Estimates from a network trained on simulations for known or invented materials:

With ML-r2SCAN+rVV10, we obtain for a ZrPdIn(11-21) slab (#194) a work function Φ of 4.16 eV. Calculations on the (100) surface of TaNb2Ga2 (P4/mbm) with ML-DFT (r2SCAN) yield a work function Φ of 4.10 eV. Calculations on a Hf2Nb6C2N3(021) slab (#8) with ML-DFT (r2SCAN) yield a work function Φ of 3.52 eV. With ML-DFT (r2SCAN), we obtain for the (20-21) surface of RhSi (P63/mmc) a work function Φ of 4.75 eV. Calculations on a Ta3V3SnMo5(001) slab (#71) with ML-DFT (r2SCAN) yield a work function Φ of 4.56 eV. Calculations on the (31-2) surface of Ba5LaO6 (C2/m) with ML-DFT (r2SCAN) yield a work function Φ of 2.49 eV. Calculations on a SmCuSi2(101) slab (#63) with ML-DFT (r2SCAN) yield a work function Φ of 3.97 eV. With ML-DFT (r2SCAN), we obtain for a HgMnCrS4(101) slab (#74) a work function Φ of 4.86 eV.